Surrogate-model predictions

{"compound": "NbGa3(101) (I4/mmm)/Ag2O(110) (Pn-3m) interface", "method": "estimated r²SCAN+rVV10", "remark": "this method failed a lab check: work of separation", "ideal work of separation [J m⁻²]": 2.79}
{"compound": "Co2FeAl(110) (Fm-3m)/ZrO2(110) (Fm-3m) interface", "method": "estimated r²SCAN+rVV10", "remark": "this method failed a lab check: work of separation", "ideal work of separation [J m⁻²]": 1.51}